Approximate values: calculated results with some random noise added.

The approximate HSE06 + SOC data give the segregation energy relative to the bulk for wide model 7 of the a-Ti0.50Si0.50/Si interface with B_Si in plane 4 (site 8, 4 Si in the first shell) as -0.84 eV.
Note on the Se-on-Ge defect in atomic layer 4 (site 3, next to 1 Ge and 3 Si atoms) of the Si0.5Ge0.5/amorphous Ti0.33(Si,Ge)0.67 junction, sample 4: segregation energy relative to the bulk with approximate HSE06 (VASP, unrelaxed, k points: 4) is about -0.79 eV.
For H in an interfacial interstitial site of the Si-on-Si0.75Ge0.25(001) heterostructure (1.66×10¹⁴ per cm²) (remark: the alloy is an ordered stand-in), the approximate r²SCAN energy to move the impurity from the Si0.75Ge0.25 interior to the silicon interior is -0.06 eV.
Result for Cr_i diffusion in SiO2 (P3221, α-quartz, net charge 0, unpaired electrons: 4), approximate HSE level, migration energy along [0 0 1]: 1.42 eV.
For reference, the approximate r2SCAN+rVV10 with HSE06 band edges VBO (MoSTe relative to PtSSe) for PtSSe/MoSTe bilayer (remark: this method failed a lab check: barrier for holes) is 1.61 eV.
For an oxygen–zirconium divacancy (VO–VZr) in zircon (ZrSiO4) (remark: v_O–v_Zr(-4) may not be converged), approximate HSE gives the metastable trap level Et − Ev (4-/3-) as 4.98 eV.
[approximate r²SCAN] The segregation energy at the most favourable site for a solid solution of rhodium in nickel at a temperature of 850 K is -0.37 eV.
Result for the interface between Ni(111) and Ca-terminated CaSnO3(010) (orthorhombic perovskite structure), approximate r2SCAN+rVV10 with HSE06 band edges level, electron barrier height: about 0.70 eV.
Modelling the Al-Al pair (AlSi–AlSi) in hafnon (HfSiO4) (remark: the host may rearrange around Al_Si–Al_Si(+1)) with approximate r²SCAN, one finds that the trap level Et − Ev (0/1+) is 0.19 eV.
